These calculated values have been blurred a little, so none is exact

According to approximate HSE, a Sc–W defect pair (Sc_Hf–W_Hf) in monoclinic hafnium oxide (P2₁/c, no. 14) has a complex binding energy (isolated defects minus complex) for EF = Ev + Eg/2 of 0.61 eV.